amorphous Te₅₄S₄₀Sb₆ by ML-HSE06 (remark: a learned potential made the glass) => predicted band gap excluding tail states 1.39 eV
tetragonal CuMg₂InS₄ in I4̄2m, substitutional tin impurity at the indium site by ML-r2SCAN with HSE06 band edges (remark: further charges may be stable) => transition level ε(0/-1) measured from the VBM 1.98 eV